Rough figures, taken from calculations and perturbed at random

Within approximate HSE06, Zn on Si's site next to interstitial Co in c-Si is found to have a pair binding energy (Zn_Si(0) + Co_i(+1) → Zn_Si–Co_i(+1)) of 0.93 eV. Within approximate HSE06, the Al-on-Ga substitution with a single Ti atom replacing Ga as its nearest neighbour in β-Ga2O3 [C2/m] is found to have a complex binding energy, Al_Ga(0) + Ti_Ga(+1) → Al_Ga–Ti_Ga(+1) of 0.28 eV.